Compound	Space group	Method	Elastic shear modulus [GPa]
Ba5S4Te	Immm, No. 71	ML-r²SCAN+rVV10	24.3
Ir3Rh11Si4Zr2	P-62m, No. 189	ML-r2SCAN	101
BeHfSb2	I-42d	ML-r2SCAN	18.4
NbC2 (niobium dicarbide)	C2/m, No. 12	ML-r2SCAN	166
HfMn4Ni15	P4/mmm, No. 123	ML-r2SCAN	98
In32Mg7PtS24	P1, No. 1	ML-r²SCAN+rVV10	13.7
Ni2PtMg6	Pnnm	ML-r²SCAN+rVV10	32.9
AsInSZn	R3m, No. 160	ML-r2SCAN	29.1